Within ML-r²SCAN, a Zr3Mg/a-ZrO2 stack, interfacial oxygen 2 nm⁻² (remark: a learned potential made the glass; this method failed a lab check) is found to have a WF_eff of 3.57 eV.
a RhCo/a-HfO2 stack was studied in ML-r²SCAN (remark: a learned potential made the glass; this method failed a lab check), where its WF_eff equals 4.61 eV.
a MgZr/a-Al2O3 stack was studied in ML-r²SCAN (remark: a learned potential made the glass; this method failed a lab check), where its WF_eff equals 3.43 eV.
a Ru3Mg/a-SiO2 stack was studied in ML-r²SCAN (remark: a learned potential made the glass; this method failed a lab check), where its WF_eff equals 3.50 eV.
an AlTa/a-HfO2 stack was studied in ML-r²SCAN (remark: a learned potential made the glass; this method failed a lab check), where its WF_eff equals 3.58 eV.
a NiSb/a-Al2O3 stack was studied in ML-r²SCAN (remark: a learned potential made the glass; this method failed a lab check), where its WF_eff equals 4.77 eV.
Within ML-r²SCAN, HfCa on amorphous SiO2 (remark: a learned potential made the glass; this method failed a lab check) is found to have a WF_eff of 2.98 eV.
a Ca3Co/a-HfO2 stack, interfacial oxygen 7 nm⁻² was studied in ML-r²SCAN (remark: a learned potential made the glass; this method failed a lab check), where its WF_eff equals 3.34 eV.
a BaPt/a-ZrO2 stack was studied in ML-r²SCAN (remark: a learned potential made the glass; this method failed a lab check), where its WF_eff equals 3.57 eV.
a crystalline V3AlN4/a-Al2O3 stack, interfacial oxygen 4.5 nm⁻² was studied in ML-r²SCAN (remark: a learned potential made the glass; this method failed a lab check), where its WF_eff equals 5.36 eV.
Within ML-r²SCAN, a Pb3V/a-HfSiO4 stack (remark: a learned potential made the glass; this method failed a lab check) is found to have a WF_eff of 4.25 eV.
a crystalline W3TaC4/a-Al2O3 stack was studied in ML-r²SCAN (remark: a learned potential made the glass; this method failed a lab check), where its WF_eff equals 4.03 eV.
a crystalline VC/a-HfO2 stack, interfacial oxygen 7 nm⁻² was studied in ML-r²SCAN (remark: a learned potential made the glass; this method failed a lab check), where its WF_eff equals 4.42 eV.
Within ML-r²SCAN, W3Ga on amorphous ZrO2 (remark: a learned potential made the glass; this method failed a lab check) is found to have a WF_eff of 4.10 eV.
Within ML-r²SCAN, a Lu3Ca/a-Al2O3 stack (remark: a learned potential made the glass; this method failed a lab check) is found to have a WF_eff of 3.29 eV.
Within ML-r²SCAN, crystalline MoZrC2 on amorphous ZrO2 (remark: a learned potential made the glass; this method failed a lab check) is found to have a WF_eff of 4.03 eV.
a largely disordered Al3La/a-ZrO2 stack, interfacial oxygen 2 nm⁻² was studied in ML-r²SCAN (remark: a learned potential made the glass; this method failed a lab check), where its WF_eff equals 3.57 eV.
Within ML-r²SCAN, a crystalline OsAlN2/a-HfO2 stack, interfacial oxygen 7 nm⁻² (remark: a learned potential made the glass; this method failed a lab check) is found to have a WF_eff of 4.96 eV.
an Al3Ir/a-Al2O3 stack was studied in ML-r²SCAN (remark: a learned potential made the glass; this method failed a lab check), where its WF_eff equals 3.65 eV.
a MoOs/a-ZrO2 stack was studied in ML-r²SCAN (remark: a learned potential made the glass; this method failed a lab check), where its WF_eff equals 4.18 eV.
a largely disordered Co/a-HfSiO4 stack, interfacial oxygen 2 nm⁻² was studied in ML-r²SCAN (remark: a learned potential made the glass; this method failed a lab check), where its WF_eff equals 4.92 eV.
Within ML-r²SCAN, a GaV/a-HfO2 stack, interfacial oxygen 2 nm⁻² (remark: a learned potential made the glass; this method failed a lab check) is found to have a WF_eff of 4.26 eV.
an Au3Ag/a-Al2O3 stack was studied in ML-r²SCAN (remark: a learned potential made the glass; this method failed a lab check), where its WF_eff equals 4.66 eV.
Within ML-r²SCAN, a crystalline Mo3WN4/a-Al2O3 stack (remark: a learned potential made the glass; this method failed a lab check) is found to have a WF_eff of 4.26 eV.
an IrMg/a-HfO2 stack, interfacial oxygen 7 nm⁻² was studied in ML-r²SCAN (remark: a learned potential made the glass; this method failed a lab check), where its WF_eff equals 4.13 eV.
Within ML-r²SCAN, an Os3Rh/a-HfO2 stack (remark: a learned potential made the glass; this method failed a lab check) is found to have a WF_eff of 4.47 eV.
Within ML-r²SCAN, MoAl on amorphous Al2O3 (remark: a learned potential made the glass; this method failed a lab check) is found to have a WF_eff of 3.80 eV.
Within ML-r²SCAN, crystalline Ru3Ti on amorphous HfO2 (remark: a learned potential made the glass; this method failed a lab check) is found to have a WF_eff of 4.26 eV.
Within ML-r²SCAN, a crystalline Ga3Cu/a-HfO2 stack, interfacial oxygen 7 nm⁻² (remark: a learned potential made the glass; this method failed a lab check) is found to have a WF_eff of 4.48 eV.
a crystalline NbRu/a-Al2O3 stack, interfacial oxygen 7 nm⁻² was studied in ML-r²SCAN (remark: a learned potential made the glass; this method failed a lab check), where its WF_eff equals 4.69 eV.
Within ML-r²SCAN, Mo3Pd on amorphous ZrO2 with 4.5 O/nm² between them (remark: a learned potential made the glass; this method failed a lab check) is found to have a WF_eff of 4.44 eV.
Within ML-r²SCAN, a crystalline HfAlC2/a-Al2O3 stack (remark: a learned potential made the glass; this method failed a lab check) is found to have a WF_eff of 3.64 eV.